According to ML-r²SCAN+rVV10, non-crystalline Sb₃₈As₂₀Se₃₂S₁₀ (remark: a learned potential made the glass) has an E_form of -0.1 eV/atom.
At the ML-r²SCAN+rVV10 level, non-crystalline 63.1SiO₂-29.9TiO₂-7Ta₂O₅ (mol%) (remark: a learned potential made the glass) shows a density of 3.3 g/cm³.
At the ML-HSE06 hybrid DFT level, orthorhombic AuYAl₂O₆ (space group Pmn2₁) shows a formation energy from the elements of -2.5 eV/atom.
According to ML-r²SCAN+rVV10, Ba4PuS6 (space group R-3c) has a formation energy from the elements of -2.3 eV/atom.
According to ML-r²SCAN+rVV10, tetragonal MoO₂(100)/tetragonal SnF₄(001) (remark: this method failed a lab check) has a W_sep of 0.6 J/m2.
At the ML-r²SCAN+rVV10 with HSE06 band edges level, the Hf(101̄0)/1L MoS₂ contact (remark: this method failed a lab check) shows an n-type Schottky barrier of 1.0 eV.
According to ML-r²SCAN+rVV10, amorphous Ge55Si45 (remark: a learned potential made the glass) has an E_form of 0.2 eV/atom.
According to ML-r²SCAN and r²SCAN+rVV10, CsZnI3 (space group P63/mmc) has a static k value of 9.
According to ML-r2SCAN meta-GGA, monoclinic MgSc₂S₄ (space group Cm) (at 300 K) has a lattice thermal conductivity without isotope scattering of 7 W/m-K.
According to ML-r2SCAN meta-GGA, trigonal Sc₆Co₈Ni₅ (space group P3̄m1) has a modulus of rigidity (G) of 51 GPa.
At the ML-HSE06 hybrid DFT level, a (101)-oriented monoclinic Na₇SrCd₇Bi₇Mo₅O₃₆ surface (space group C2/c) (from the bulk band edges) shows an ionization potential of 5.6 eV.
According to ML-r2SCAN meta-GGA, Ti3WC4 (space group C2/m) has a formation energy from the elements of -0.8 eV/atom.
At the ML-r2SCAN meta-GGA level, Ba3Al2O6 (space group P2/m) shows a modulus of rigidity (G) of 33 GPa.
At the ML-r²SCAN+rVV10 with HSE06 band edges level, the cubic CsCl(110)/cubic GaAs(110) interface shows a VBO (CsCl relative to GaAs) of -2.9 eV.
According to ML-HSE06 hybrid DFT, Rb2Na4CeZr2S9 (space group Iba2) has an estimated E_gap of 2.0 eV.
At the ML-r2SCAN meta-GGA level, a-SiO₂/a-HfO₂ (oxide layer: 50% B + 50% Tm) (remark: a learned potential made the glass; this method failed a lab check; the HfO2 is largely crystalline) shows a threshold voltage shift of -0.19 V.
According to ML-r²SCAN with HSE06 band edges, a hydrogen interstitial in hexagonal Li₂O₂ (space group P6₃/mmc) (remark: further charges may be stable) has a (0/-) thermodynamic transition level above the valence band edge of 1.5 eV.
According to ML-r2SCAN meta-GGA, a-HfO₂ with a crystalline Mn₃W overlayer, with 2 interfacial O atoms per nm² (remark: a learned potential made the glass; this method failed a lab check) has an effective work function (EWF) of 4.2 eV.
According to ML-HSE06 hybrid DFT, monoclinic In₂Al₃N₅ (space group C2) has a high-frequency dielectric constant of 5.0.
At the ML-r²SCAN+rVV10 level, rhombohedral PdCoO₂(011̄2)/cubic CdF₂(110) (remark: this method failed a lab check) shows a W_sep of 1.0 J/m2.
At the ML-r2SCAN meta-GGA level, Sr4Al24Co3Pd (space group P4/mmm) shows a modulus of rigidity (G) of 55 GPa.
According to ML-r²SCAN+rVV10, Pd(001) on Li2O(111) (antifluorite structure) (remark: this method failed a lab check) has a W_sep of 1.0 J/m2.
According to ML-r²SCAN+rVV10, a neutral S vacancy in FeTi3S6 (space group R-3) (S-rich) has a formation energy E_f of 3.0 eV.
According to ML-r2SCAN meta-GGA, Gd deposited on AlSb(110) has an interfacial energy per unit area (γ_int) of -1.9 J/m2.